Surrogate-model predictions

compound; system; theory; migration barrier [eV]
tetragonal ZrO2; In hopping between interstitial positions, q=+1; ML-r²SCAN; 1.57
4H-SiC; I hopping between interstitial positions, q=-1; ML-estimated HSE; 1.33
rutile GeO2; Sb hopping between interstitial positions, q=+3; estimated HSE; 1.81